# A fitted model's guesses for known or invented materials

ML-r2SCAN run on aluminum containing dissolved calcium at 500 kelvin finished: free energy of segregation to grain boundaries = -1.11 eV
ML-r2SCAN with HSE06's shift run on amorphous Hf₀.₈Y₀.₁Sr₀.₁O₁.₈₅ (remark: a learned potential made the glass; this method failed a lab check) finished: predicted Tauc gap = 5.52 eV
ML-r2SCAN run on Hf₅H₂B₈ (0001) surface (space group P3̄m1) finished: work function = 3.97 eV
ML-r2SCAN run on YMg₁₄Nb (011) surface (space group Amm2) finished: work function = 3.60 eV
ML-r2SCAN+rVV10 run on Ba₃Y₂O₆ (space group Cmce) finished: hole mass = 2.10 m_e
ML-r2SCAN+rVV10 run on C9H13NO2S (space group P21) finished: bulk modulus = 12.3 GPa
ML-r2SCAN run on Ag5Ge3 (space group Cmcm), (110) surface finished: work function = 4.40 eV
ML-HSE06 run on TaCr₂Co₂BiO₁₂ (space group P4₂nm) finished: electronic permittivity = 7.36
ML-r2SCAN+rVV10 run on bilayer of Nb₂NiS₆ (remark: this method failed a lab check) finished: work of separation = 0.340 J/m²
ML-r2SCAN run on Pt₂MoO₆ (space group P4₂/mnm) finished: static dielectric constant = 20.5
ML-HSE06 run on Na₆Ca₃Mg₃Sb₄As₂ (space group P1̄) finished: predicted band gap = 1.60 eV
ML-HSE06 run on AgBi₂TaO₄(TeO₃)₂ (space group P1̄) finished: formation energy = -1.39 eV per atom
ML-r2SCAN+rVV10 with HSE06 band edges run on cubic RbF(100) on top of cubic InP(110) finished: valence offset (film less substrate) = -3.95 eV
ML-DD-RSH-CAM with spin-orbit coupling run on Ge₂As₂S₇ (space group Pc) finished: predicted band gap = 3.79 eV
an ML model of a dielectric-dependent hybrid + spin-orbit coupling run on PbHfₓTi₁₋ₓO₃ (x = 0.25)/SrₓPb₁₋ₓHfO₃ (x = 0.5) interface on a (001) SrTiO₃ substrate (remark: this method failed a lab check) finished: electron barrier from the first layer into the second = 1.34 eV
ML-r2SCAN run on ScInGa₂As₄ (space group P1) finished: shear modulus = 25.3 GPa